{"formula": "ScV₄C₄", "sg": "I4/m", "xc": "ML-r2SCAN meta-GGA", "elastic modulus c44 [GPa]": 144.2}
{"formula": "SrMn2O3", "sg": "P-3m1", "xc": "ML-r2SCAN+U", "total magnetic moment per atom [μ_B/atom]": 0.000}
{"formula": "V₄GeC₂", "sg": "Cmcm", "case": "neutral Va_V defect, in the vanadium-rich limit", "xc": "ML-r2SCAN meta-GGA", "total moment difference (final − initial) [μ_B]": 0.01}
{"formula": "P63/mmc Ta3AlC2(0001) on Fm-3m MgO(100), fit 2", "xc": "ML-r2SCAN+rVV10 with HSE06 band edges", "remark": "this method failed a lab check", "Schottky barrier height for holes [eV]": 3.89}
{"formula": "LaTaGe₃", "sg": "P6₃/mmc", "xc": "ML-r2SCAN meta-GGA", "specific heat at constant volume at 298 K [J g⁻¹ K⁻¹]": 0.222}
{"formula": "HfLi₂Zn", "sg": "Fm3̄m", "xc": "ML-r2SCAN meta-GGA", "ε2 at 633 nm": 20.0}
{"formula": "Nb₃BiSb₃S", "sg": "Cmcm", "xc": "ML-DFT (PBEsol)", "total magnetic moment per atom [μ_B/atom]": 0.000}
{"formula": "LuCuMo₂O₈", "sg": "P2/c", "xc": "ML-DD-r2SCANH with spin-orbit coupling", "minimum direct energy gap less the fundamental gap with the dielectric-dependent hybrid DD-r²SCANH [eV]": 0.138}
{"formula": "Li6BaBr8", "sg": "Fm-3m", "xc": "ML-r2SCAN meta-GGA", "r2SCAN Eg w/o SOC [eV]": 5.25}
{"formula": "Mg₅Ni₂", "sg": "I4/mmm", "xc": "ML-r2SCAN meta-GGA", "DOS-weighted average phonon frequency ωav [cm-1]": 198}
{"formula": "ScNb₃Re₂C₂", "sg": "P3m1", "xc": "ML-r2SCAN meta-GGA", "average sound velocity [km/s]": 3.76}
{"formula": "Ba₂Ag₅Ga", "sg": "I4mm", "xc": "ML-r2SCAN meta-GGA", "V/N [A^3/atom]": 27.1}
{"formula": "Sr₂YAg₅S₆", "sg": "C2/m", "case": "neutral Va_S defect, in the sulfur-rich limit", "xc": "ML-r2SCAN meta-GGA", "total moment difference (final − initial) [μ_B]": 0.00}
{"formula": "K₃BaBi₄MnFe₇O₂₀", "sg": "Pmm2", "xc": "ML-r2SCAN meta-GGA", "V/N [A^3/atom]": 13.4}
{"formula": "La₂YSb₆P₃S₁₈", "sg": "I4̄", "xc": "ML-r2SCAN+rVV10", "cohesive energy per atom [eV per atom]": 4.03}
{"formula": "BaZrSeO₆", "sg": "P3̄1c", "xc": "ML-r2SCAN shifted to the HSE06 gap", "refractive index at a wavelength of 589 nm": 1.89}
{"formula": "Cu₅Ir₂Pt₃S₁₅", "sg": "P3", "xc": "ML-r2SCAN meta-GGA", "interband contribution to ε2 at 1.5 eV": 8.0}
{"formula": "Sc6Rh5P", "sg": "Immm", "xc": "ML-r2SCAN meta-GGA", "hyperbolic window width [eV]": 0.000}
{"formula": "NaAg2Cd2Cl7", "sg": "I4/mmm", "xc": "ML-r2SCAN+rVV10 shifted to the HSE06 gap", "long-wavelength refractive index": 1.85}
{"formula": "CaPt2Cu3", "sg": "Cmmm", "xc": "ML-r2SCAN meta-GGA", "energy of formation including the spin-orbit interaction [eV per atom]": -0.44}
{"formula": "Ca₄AuSnO₂", "sg": "Amm2", "xc": "ML-r2SCAN meta-GGA", "θD [K]": 308}
{"formula": "BaCdNpS₃", "sg": "Cmcm", "xc": "ML-r2SCAN meta-GGA", "energy of zero-point lattice vibrations [meV atom⁻¹]": 28.0}
{"formula": "Cs₆CaSe₄", "sg": "P6₃mc", "xc": "ML-r2SCAN+rVV10", "phonon free energy Fph(1000 K) [meV atom⁻¹]": -603}
{"formula": "TiCr14Ga", "sg": "Cmmm", "xc": "ML-r2SCAN meta-GGA", "spin polarization at the Fermi level [%]": 4}